Surrogate-model predictions

We ran ML-estimated r2SCAN+rVV10 on hexagonal Cr2AlC(10-10)/tetragonal BaHfN2(001) (remark: this method failed a lab check: work of separation) and found that its work of separation (WoS) is 1.1 J m-2.
When P4/mcc NbTe4(110) on P21/m ZrTe3(10-1) is calculated with ML-estimated r2SCAN+rVV10, the work of separation (WoS) is 0.29 J m-2.